Task: estimate the ML-r²SCAN+rVV10 with HSE06 band edges result for tetragonal Cu₂CdGeSe₄(001) grown on tetragonal ZrO₂(101).
Answer: barrier height for holes going from Cu₂CdGeSe₄ to ZrO₂ 3.50 eV

Q: What does ML-r²SCAN+rVV10 with HSE06 band edges give for cubic AlP(110) grown on orthorhombic Te₂SO₇(010)?
A: The barrier height for holes going from AlP to Te₂SO₇ is 3.34 eV.

Task: estimate the ML-r²SCAN+rVV10 with HSE06 band edges result for hexagonal BN(0001) grown on tetragonal CuInS₂(110).
Answer: barrier height for holes going from BN to CuInS₂ -1.15 eV

Task: estimate the ML-r²SCAN+rVV10 with HSE06 band edges result for cubic CsPbCl₃(100) grown on trigonal PtS₂(0001).
Answer: barrier height for holes going from CsPbCl₃ to PtS₂ 0.99 eV

Q: What does ML-r²SCAN+rVV10 with HSE06 band edges give for cubic NaF(100) grown on cubic CeO₂(110)?
A: The barrier height for holes going from NaF to CeO₂ is -2.66 eV.

Task: estimate the ML-r²SCAN+rVV10 with HSE06 band edges result for rhombohedral RbLuSe₂(10-14) grown on rhombohedral RbHoSe₂(10-14) (remark: 4f levels left out).
Answer: barrier height for holes going from RbLuSe₂ to RbHoSe₂ 0.10 eV

Q: What does ML-r²SCAN+rVV10 with HSE06 band edges give for cubic Dy₂O₃(110) grown on monoclinic ZnV₂O₆(001) (remark: 4f levels left out)?
A: The barrier height for holes going from Dy₂O₃ to ZnV₂O₆ is 0.02 eV.

Q: What does ML-r²SCAN+rVV10 with HSE06 band edges give for monoclinic Li₃TaO₄(001) grown on α-CdP₂(100)?
A: The barrier height for holes going from Li₃TaO₄ to CdP₂ is -3.11 eV.

Q: What does ML-r²SCAN+rVV10 with HSE06 band edges give for β-BaO₂H₂(001) grown on trigonal SiO₂(10-10)?
A: The barrier height for holes going from BaO₂H₂ to SiO₂ is 1.22 eV.

Q: What does ML-r²SCAN+rVV10 with HSE06 band edges give for cubic LaN(100) grown on cubic ZnS(100)?
A: The barrier height for holes going from LaN to ZnS is 0.99 eV.

Task: estimate the ML-r²SCAN+rVV10 with HSE06 band edges result for cubic SrS(100) grown on orthorhombic RuSb₂(110).
Answer: barrier height for holes going from SrS to RuSb₂ -0.95 eV

Q: What does ML-r²SCAN+rVV10 with HSE06 band edges give for 4H SiC(0001)A on I-4 ZnIn2Se4(100)?
A: The barrier height for holes going from SiC to ZnIn₂Se₄ is -0.77 eV.

Q: What does ML-r²SCAN+rVV10 with HSE06 band edges give for rhombohedral TlBiS₂(10-14) grown on tetragonal AlInAs₂(100) [zincblende (110)]?
A: The barrier height for holes going from TlBiS₂ to AlInAs₂ is -0.19 eV.

Q: What does ML-r²SCAN+rVV10 with HSE06 band edges give for orthorhombic PbCl₂(101) grown on trigonal ZrS₂(0001)?
A: The barrier height for holes going from PbCl₂ to ZrS₂ is -0.80 eV.

Q: What does ML-r²SCAN+rVV10 with HSE06 band edges give for P21/c ZnAs2(100) on P63/mmc AgCoO2(0001), fit 2?
A: The barrier height for holes going from ZnAs₂ to AgCoO₂ is 0.82 eV.

Task: estimate the ML-r²SCAN+rVV10 with HSE06 band edges result for P4mm PbTiO3(100) on P-4m2 CdZnTe2(100) [zincblende (110)].
Answer: barrier height for holes going from PbTiO₃ to CdZnTe₂ -1.46 eV

Task: estimate the ML-r²SCAN+rVV10 with HSE06 band edges result for rhombohedral KPrO₂(0001) grown on trigonal BaSb₂O₆(11-20) (remark: 4f levels left out).
Answer: barrier height for holes going from KPrO₂ to BaSb₂O₆ 3.25 eV

Q: What does ML-r²SCAN+rVV10 with HSE06 band edges give for cubic Ge(110) grown on trigonal La₂O₃(0001)?
A: The barrier height for holes going from Ge to La₂O₃ is 3.21 eV.

Task: estimate the ML-r²SCAN+rVV10 with HSE06 band edges result for rhombohedral LiRhO₂(10-14) grown on cubic Si(110).
Answer: barrier height for holes going from LiRhO₂ to Si -1.04 eV

Q: What does ML-r²SCAN+rVV10 with HSE06 band edges give for trigonal Si₃N₄(10-10) grown on cubic Li₂AgSb(110)?
A: The barrier height for holes going from Si₃N₄ to Li₂AgSb is -3.02 eV.

Task: estimate the ML-r²SCAN+rVV10 with HSE06 band edges result for tetragonal Na₂HgO₂(110) grown on tetragonal AgIn₅Se₈(001).
Answer: barrier height for holes going from Na₂HgO₂ to AgIn₅Se₈ -0.32 eV

Q: What does ML-r²SCAN+rVV10 with HSE06 band edges give for tetragonal CaO₂(001) grown on orthorhombic CsCuO(110)?
A: The barrier height for holes going from CaO₂ to CsCuO is -3.15 eV.

Q: What does ML-r²SCAN+rVV10 with HSE06 band edges give for fluorite CaF₂(111) grown on cubic ZnSe(111)A, fit 2?
A: The barrier height for holes going from CaF₂ to ZnSe is -4.95 eV.

Task: estimate the ML-r²SCAN+rVV10 with HSE06 band edges result for tetragonal LuPO₄(110) grown on rhombohedral NaLuS₂(0001).
Answer: barrier height for holes going from LuPO₄ to NaLuS₂ -5.19 eV

Task: estimate the ML-r²SCAN+rVV10 with HSE06 band edges result for Fm-3m SrCl2(111) on I-42m Cu2CdSnTe4(001).
Answer: barrier height for holes going from SrCl₂ to Cu₂CdSnTe₄ -3.45 eV

Task: estimate the ML-r²SCAN+rVV10 with HSE06 band edges result for tetragonal Ba₄As₂O(001) grown on cubic TiNiSn(100).
Answer: barrier height for holes going from Ba₄As₂O to TiNiSn -0.45 eV

Task: estimate the ML-r²SCAN+rVV10 with HSE06 band edges result for hexagonal GaN(0001)A grown on cubic SrN₂O₆(111).
Answer: barrier height for holes going from GaN to SrN₂O₆ 2.11 eV

Q: What does ML-r²SCAN+rVV10 with HSE06 band edges give for rhombohedral Sr₂NBr(10-11) grown on cubic PbTe(100), fit 2?
A: The barrier height for holes going from Sr₂NBr to PbTe is -0.19 eV.

Q: What does ML-r²SCAN+rVV10 with HSE06 band edges give for rhombohedral AlF₃(10-11) grown on tetragonal ZrO₂(101)?
A: The barrier height for holes going from AlF₃ to ZrO₂ is -3.28 eV.

Task: estimate the ML-r²SCAN+rVV10 with HSE06 band edges result for orthorhombic BaPbO₃(121) grown on cubic antiperovskite Ca₃PN(110).
Answer: barrier height for holes going from BaPbO₃ to Ca₃PN -1.43 eV

Task: estimate the ML-r²SCAN+rVV10 with HSE06 band edges result for trigonal CuScS₂(11-20) grown on rhombohedral Sb₂Te₃(0001).
Answer: barrier height for holes going from CuScS₂ to Sb₂Te₃ -0.27 eV

Q: What does ML-r²SCAN+rVV10 with HSE06 band edges give for Pnnm FeAs2(010) on Fm-3m PbSe(100)?
A: The barrier height for holes going from FeAs₂ to PbSe is -0.71 eV.